Machine-learning estimates, not calculations

[ML-predicted r2SCAN+rVV10] AlB2-type yttrium disilicide (10-10)/strontium uranate (01-12) interface (remark: this method failed a lab check: work of separation): work of interfacial separation = 1.2 J/m²
[ML-predicted r2SCAN+rVV10] neodymium monoselenide (100)/arsenic pentoxide (100) interface (remark: this method failed a lab check: work of separation): work of interfacial separation = 2.9 J/m²
[ML-predicted r2SCAN+rVV10] hexagonal carbon(0001)/Ta₅Ge₃(101) interface: work of interfacial separation = 1.1 J/m²
[ML-predicted r2SCAN+rVV10] V(110) on N-ended Ti3AlN(001) (antiperovskite structure) (remark: this method has passed no lab check, and failed one on pairs that react): work of separation (WoS) = 4 J/m²
[ML-predicted r2SCAN+rVV10] I-43d Y2C3(100) on P-6m2 MoC(10-10): work of interfacial separation = 3 J/m²
[ML-predicted r2SCAN+rVV10] lanthanum tristannide (110)/zinc thioaluminate (110) interface (remark: this method failed a lab check: work of separation): work of interfacial separation = 1 J/m²
[ML-predicted r2SCAN+rVV10] antimony(0001)/Cu₂CdSiTe₄(110) interface (remark: this method failed a lab check: work of separation): work of interfacial separation = 0.4 J/m²
[ML-predicted r2SCAN+rVV10] P63/mmc Lu(10-10) on Fm-3m Al(100): work of interfacial separation = 2.9 J/m²
[ML-predicted r2SCAN+rVV10] rubidium fluoride (100)/lithium oxide (111) interface: work of interfacial separation = 0.3 J/m²
[ML-predicted r2SCAN+rVV10] ThNi₂(10-10)/hafnium diboride (0001) interface: work of interfacial separation = 5.3 J/m²
[ML-predicted r2SCAN+rVV10] rhombohedral alumina(01-12)/thallium iodide (010) interface: work of interfacial separation = 0.5 J/m²
[ML-predicted r2SCAN+rVV10] Pm-3m HfRu(100) on C2/m CoGe(110): work of interfacial separation = 4.3 J/m²
[ML-predicted r2SCAN+rVV10] lanthanum(001)/ceria(111) interface (remark: this method failed a lab check: a work of adhesion's change between two substrates): work of separation (WoS) = 2.4 J/m²
[ML-predicted r2SCAN+rVV10] strontium(111)/B-terminated scandium diboride (0001) interface (remark: this method has passed no lab check, and failed one on pairs that react): work of separation (WoS) = 3.1 J/m²
[ML-predicted r2SCAN+rVV10] dititanium oxide (0001)/aluminum(110) interface: work of interfacial separation = 3.7 J/m²
[ML-predicted r2SCAN+rVV10] tantalum nitride (10-10) (P-62m)/cubic zinc sulfide (110) interface (remark: this method failed a lab check: work of separation): work of interfacial separation = 2.4 J/m²
[ML-predicted r2SCAN+rVV10] lanthanum tristannide (111)/CaAgP(0001) interface (remark: this method failed a lab check: work of separation): work of interfacial separation = 0.9 J/m²
[ML-predicted r2SCAN+rVV10] LaPt₂(111)/VRh₃(110) interface: work of interfacial separation = 3.7 J/m²
[ML-predicted r2SCAN+rVV10] Pm-3m TbZn(100) on R-3c AlF3(01-12) (remark: this method failed a lab check: work of separation): work of interfacial separation = 1.6 J/m²
[ML-predicted r2SCAN+rVV10] palladium monosilicide (011)/InGaN₂(110) [wurtzite (10-10)] interface (remark: this method failed a lab check: work of separation): work of interfacial separation = 3 J/m²
[ML-predicted r2SCAN+rVV10] I41/amd Sn(100) on Pmn21 AgCd2GaS4(100) (remark: this method failed a lab check: work of separation): work of interfacial separation = 0.7 J/m²
[ML-predicted r2SCAN+rVV10] Ta₂Se₃(10-1)/cadmium fluoride (111) interface (remark: this method failed a lab check: work of separation): work of interfacial separation = 0.7 J/m²
[ML-predicted r2SCAN+rVV10] pentamolybdenum trisilicide (110)/cadmium oxide (100) interface (remark: this method failed a lab check: work of separation): work of interfacial separation = 2.4 J/m²
[ML-predicted r2SCAN+rVV10] iron(110)/zirconium digermanide (010) interface: work of interfacial separation = 3.6 J/m²